Estimated by a model fitted to DFT

crystal & symmetry & case & method & result \\
\hline
wurtzite GaN & - & Be interstitial adjacent to N substituting for Ga & ML-estimated HSE06 & energy released by the reaction N_Ga(-1) + Be_i(+2) + e⁻ → N_Ga–Be_i(0) 3.88 eV \\
C-type Y2O3 & - & Ta_Y substitution paired with an O atom at an interstitial site & ML-HSE06 & complex binding energy with E_F at mid-gap 1.33 eV \\
4H-SiC & - & Ga substituting for C paired with an O atom at an interstitial site & ML-predicted HSE06 & energy lowering upon pairing, Ga_C(0) + O_i(0) → Ga_C–O_i(0) 0.93 eV \\
α-quartz GeO2 & P3121 & substitutional Cu on the Ge site in the first coordination shell of P substituting for O & estimated HSE06 & charge-neutral pair binding energy 5.57 eV \\
rock-salt MgO & - & beryllium at a magnesium site paired with indium in place of one magnesium atom & ML-HSE06 & stabilization energy of the pair in Be_Mg(-1) + In_Mg(0) → Be_Mg–In_Mg(-1) 0.84 eV \\
alpha-alumina & - & vanadium in an interstitial position neighboring an aluminum-on-oxygen antisite defect & ML-estimated HSE06 & association energy for Al$_{O}^{+}$ + vanadium$_{i}^{+}$ → (Al$_{O}$–vanadium$_{i}$)$^{2+}$ (positive if bound) 2.07 eV \\
diamond cubic Si & Fd-3m & interstitial Cr next to interstitial Si & ML-HSE06 & Fermi-level-dependent binding energy at mid-gap 1.54 eV \\
zinc-blende GaAs & - & first-neighbour pair formed by the As vacancy and Sb occupying one Ga site & estimated HSE06 & pair binding energy (Sb_Ga(+2) + v_As(-1) + e⁻ → Sb_Ga–v_As(0)) 1.84 eV \\
polar orthorhombic HfO2 & - & W on Hf's site next to interstitial Mn & surrogate HSE06 & energy gain upon W_Hf(+2) + Mn_i(+2) → W_Hf–Mn_i(+4) -0.29 eV \\
zinc-blende GaSb & F-43m & Ge at a site normally held by Ga adjacent to substitutional Y on the Ga site & ML-estimated HSE06 & neutral-state association energy 0.04 eV \\
β-Si3N4 & - & complex of an arsenic atom occupying a nitrogen site and barium substituting for silicon & ML-predicted HSE06 & binding energy for all-neutral constituents 2.58 eV \\
quartz (SiO2) & P3221 & C on O's site next to a vacancy of Si & surrogate HSE06 & E_B (neutral) 6.77 eV \\
wurtzite AlN & P63mc & Hf occupying one Al site immediately neighbouring a single P atom replacing N & surrogate HSE06 & binding energy of the complex formed via Hf_Al(-1) + P_N(0) → Hf_Al–P_N(-1) 0.55 eV \\
zinc-blende SiGe & F-43m & Sn_Ge-Co_i pair, an ordered alloy & surrogate HSE06 & binding energy (positive if they attract) (between neutral defects) 0.04 eV \\
sinoite (Si2N2O) & - & 1NN complex of Sb occupying one Si site with the Se_O substitutional defect & ML-HSE06 & binding energy (positive if they attract) (Sb_Si(+1) + Se_O(+1) → Sb_Si–Se_O(+2)) -0.36 eV \\
HfZrO4 & Pc & one Ta atom in place of a host Zr atom adjacent to the Li-on-Hf substitution, an ordered alloy & ML-estimated HSE06 & equilibrium binding energy at the conduction band's bottom -0.92 eV \\
crystalline InGaZnO4, with Ga and Zn ordered in rows & - & B_Ga-Na_i complex & surrogate HSE06 & binding energy (positive if they attract) (Fermi level at the conduction band's bottom) 0.36 eV \\
wurtzite ZnO & - & Hf on Zn's site next to interstitial Cr & ML-estimated HSE06 & charge-neutral pair binding energy 0.33 eV \\
2H-MoS2 & P63/mmc & nearest-neighbor pair of titanium on the molybdenum site and arsenic at a molybdenum site & estimated HSE06 & defect-pair binding energy for As_Mo(-1) + Ti_Mo(-2) → As_Mo–Ti_Mo(-3) -0.72 eV \\
α-BeO & - & Se on the O sublattice and an interstitial N atom side by side & estimated HSE06 & binding energy of the complex formed via Se_O(0) + N_i(-1) → Se_O–N_i(-1) 0.49 eV \\
bixbyite Sc2O3 & - & Sb_Sc-Na_i pair & ML-HSE06 & stabilization energy of the pair in Sb_Sc(-2) + Na_i(-1) → Sb_Sc–Na_i(-3) 0.72 eV \\
zinc-blende BAs & - & substitutional C on the As sublattice next to a Cl interstitial & ML-estimated HSE06 & stabilization energy of the pair in C_As(-1) + Cl_i(+1) → C_As–Cl_i(0) 1.56 eV \\
rutile SnO2 & - & complex of Ca replacing a Sn atom and a Re_Sn substitution & ML-estimated HSE06 & binding energy associated with Ca_Sn(-2) + Re_Sn(+3) → Ca_Sn–Re_Sn(+1) 2.87 eV \\
c-In2O3 & - & In monovacancy and Nb at a site normally held by In on neighbouring sites & estimated HSE06 & energy gain upon Nb_In(+2) + v_In(+1) → Nb_In–v_In(+3) 0.28 eV \\
hexagonal La2O3 & - & Al on La's site next to Ga on La's site & surrogate HSE06 & binding energy (positive if they attract) (between neutral defects) 0.26 eV \\
monoclinic ZrO2 & - & single Cr interstitial adjacent to interstitial Li & surrogate HSE06 & energy released by the reaction Cr_i(0) + Li_i(+1) → Cr_i–Li_i(+1) 0.28 eV \\